compound; space group; case; functional; remark; result
Cu(111) on NbC(001) (rock salt structure); -; -; ML-r2SCAN+rVV10; this method failed a lab check; ideal work of separation 2.4 J/m²
Au3Mn on amorphous HfO2; -; -; ML-DFT-r2SCAN; "a learned potential made the glass; this method failed a lab check"; effective work function 4.6 eV
Li12Co6Cu; Im-3; -; ML-DFT-r2SCAN; -; predicted electronic band gap 0.0 eV
non-crystalline Na2O-SiO2-SrO-Y2O3 (34.4 mol% SrO, 19.7 mol% Na2O and 7.6 mol% Y2O3, balance SiO2); -; -; ML-r2SCAN+rVV10; a learned potential made the glass; Young's modulus 61 GPa
amorphous Al64Ti21Si15 oxide; -; -; ML-r2SCAN+rVV10; a learned potential made the glass; mass per unit volume 3.2 g/cm³
Cu(111)/SiO2(110) (rutile type); -; -; ML-r2SCAN+rVV10 with HSE06 band edges; -; electron injection barrier 3.3 eV
junction between Hg0.25Zn0.75Se0.625Te0.375 and GaSb grown on InP(110); -; -; ML-HSE06+SOC; this method failed a lab check; Ec(second layer) - Ec(first layer) 0.4 eV
Sc2FeO; P63/mmc; -; ML-DFT-r2SCAN; -; formation energy -1.5 eV per atom
Sr17Ca; Cmmm; -; ML-DFT-r2SCAN; -; predicted electronic band gap 0.0 eV
non-crystalline Y2O3-doped Nb2O5 (19 mol% Y2O3); -; -; ML-r2SCAN+rVV10; a learned potential made the glass; formation energy relative to the pure elements -3.0 eV per atom
amorphous Si62Y29Ti9 oxynitride with 37% N; -; -; ML-DFT-r2SCAN; a learned potential made the glass; predicted bandgap with tail states 2.4 eV
Mg7NpP7Pd7Ru7; P-62m; -; ML-DFT-r2SCAN; -; intraband plasma frequency 2.4 eV
Zr2Sc5In6P5; P63/m; -; ML-DFT-r2SCAN; -; intraband plasma frequency 2.9 eV
Cs4PoO; Cmcm; -; ML-r2SCAN+rVV10; -; formation energy -1.2 eV per atom
C7H6BFO2; P-1; -; ML-r2SCAN and r2SCAN+rVV10; -; static dielectric constant ε0 3.7
Na2HgSiSe2S2; Cm; (010) surface; ML-r2SCAN+rVV10; -; ionization energy 5.4 eV